{"formula": "Li₂Cr₂TiS₆", "sg": "P3̄1m", "xc": "ML-r²SCAN", "maximum ωLO(Γ) [1/cm]": 391}
{"formula": "BiSc₃₁O₃₂(O₂)₁₆", "sg": "Cm", "xc": "ML-r²SCAN", "maximum ωLO(Γ) [1/cm]": 904}
{"formula": "Co₂GeO₄", "sg": "R3̄", "xc": "ML-r²SCAN", "maximum ωLO(Γ) [1/cm]": 762}
{"formula": "Ag₂MgP₂S₆", "sg": "P2₁/c", "xc": "ML-r²SCAN", "maximum ωLO(Γ) [1/cm]": 599}
{"formula": "KScSe₂", "sg": "R3̄m", "xc": "ML-r²SCAN+rVV10", "maximum ωLO(Γ) [1/cm]": 292}
{"formula": "Cs₂SiTe₂S", "sg": "C2/m", "xc": "ML-r²SCAN+rVV10", "maximum ωLO(Γ) [1/cm]": 529}
{"formula": "MgCdTeSe", "sg": "Pmmm", "xc": "ML-r²SCAN", "maximum ωLO(Γ) [1/cm]": 297}
{"formula": "Cs₂ReI₆", "sg": "P2₁/c", "xc": "ML-r²SCAN+rVV10", "maximum ωLO(Γ) [1/cm]": 174}
{"formula": "Mg₃NF₃", "sg": "Pm3̄m", "xc": "ML-r²SCAN", "maximum ωLO(Γ) [1/cm]": 687}
{"formula": "Cu₂HgGaPS₃", "sg": "P1", "xc": "ML-r²SCAN", "maximum ωLO(Γ) [1/cm]": 421}
{"formula": "BaCa3S4", "sg": "P4/mmm", "xc": "ML-r²SCAN+rVV10", "maximum ωLO(Γ) [1/cm]": 332}
{"formula": "ordered Ba₀.₂₅Ca₀.₇₅Te", "sg": "P6₃/mmc", "xc": "ML-r²SCAN+rVV10", "maximum ωLO(Γ) [1/cm]": 224}
{"formula": "Mg₂AlSbN₄", "sg": "P2₁/c", "xc": "ML-r²SCAN", "maximum ωLO(Γ) [1/cm]": 828}
{"formula": "SrSeS₂", "sg": "P4̄2₁m", "xc": "ML-r²SCAN+rVV10", "maximum ωLO(Γ) [1/cm]": 383}
{"formula": "CuFeF₆", "sg": "P1", "xc": "ML-r²SCAN", "maximum ωLO(Γ) [1/cm]": 636}
{"formula": "Na₃CuTa₄O₁₂", "sg": "P4̄m2", "xc": "ML-r²SCAN", "maximum ωLO(Γ) [1/cm]": 925}
{"formula": "CsCa2HSO6", "sg": "Pm", "xc": "ML-r²SCAN", "maximum ωLO(Γ) [1/cm]": 3517}
{"formula": "Rb₂NaAlF₆", "sg": "R3̄m", "xc": "ML-r²SCAN", "maximum ωLO(Γ) [1/cm]": 658}
{"formula": "Tb2Y3Au3F24", "sg": "P21/c", "xc": "ML-r²SCAN", "maximum ωLO(Γ) [1/cm]": 652}
{"formula": "Ba₂Zn₃Se₅", "sg": "Pca2₁", "xc": "ML-r²SCAN+rVV10", "maximum ωLO(Γ) [1/cm]": 255}
{"formula": "Ba7Hf(BO3)6", "sg": "C2", "xc": "ML-r²SCAN", "maximum ωLO(Γ) [1/cm]": 1379}
{"formula": "VFe₂Cu₄P₃O₁₇", "sg": "P1̄", "xc": "ML-r²SCAN", "maximum ωLO(Γ) [1/cm]": 1137}
{"formula": "KTmS₂", "sg": "R3̄m", "xc": "ML-r²SCAN+rVV10", "maximum ωLO(Γ) [1/cm]": 309}
{"formula": "AgMnZrS4", "sg": "Imma", "xc": "ML-r²SCAN+rVV10", "maximum ωLO(Γ) [1/cm]": 363}
{"formula": "AgGaSiO₄", "sg": "I4̄", "xc": "ML-r²SCAN", "maximum ωLO(Γ) [1/cm]": 1032}
{"formula": "BaMn(SeO₄)₂", "sg": "R3̄", "xc": "ML-r²SCAN+U", "maximum ωLO(Γ) [1/cm]": 902}
{"formula": "ScWN₃", "sg": "Ama2", "xc": "ML-r²SCAN", "maximum ωLO(Γ) [1/cm]": 1005}
{"formula": "KPrSe₂", "sg": "R3̄m", "xc": "ML-r²SCAN+rVV10", "maximum ωLO(Γ) [1/cm]": 205}
{"formula": "Ag₄HfO₄", "sg": "I4̄2m", "xc": "ML-r²SCAN+rVV10", "maximum ωLO(Γ) [1/cm]": 730}
{"formula": "CaGaO₃", "sg": "P1̄", "xc": "ML-r²SCAN+U", "maximum ωLO(Γ) [1/cm]": 877}
{"formula": "ordered Ba₀.₂Ca₀.₈S", "sg": "C2/m", "xc": "ML-r²SCAN", "maximum ωLO(Γ) [1/cm]": 332}
{"formula": "WAs₆O₁₂", "sg": "R3̄", "xc": "ML-r²SCAN", "maximum ωLO(Γ) [1/cm]": 903}